Estimates from a network trained on simulations for possibly hypothetical materials:

Task: estimate the ML-r2SCAN+rVV10 result for C24H16Cl4Cu2FeN8 (space group P-1).
Answer: energy spacing of the two uppermost valence bands 0.04 eV